Neural-network predictions for real and hypothetical materials (not first-principles results):

| Compound | Symmetry | Method | Predicted E_gap [eV] |
|---|---|---|---|
| SrLa₈Co₄ | I4/m | ML-PBEsol | 0.00 |
| Co3Ta4In3 | F-43m | ML-r2SCAN | 0.00 |
| V3FePd12 | Cmcm | ML-r2SCAN | 0.00 |
| Cs₃AsO₄ (cesium arsenate) | Pnma | ML-r2SCAN | 4.27 |
| IrTa₂O₇ | C2/c | ML-r2SCAN+rVV10 | 0.00 |
| SrMgS₂ | Pnma | ML-r2SCAN | 3.07 |
| KRb₃Zr₄Ag₄S₁₂ | P2₁2₁2₁ | ML-r2SCAN+rVV10 | 1.47 |
| Ca2AuGe2 | C2/m | ML-r2SCAN | 0.00 |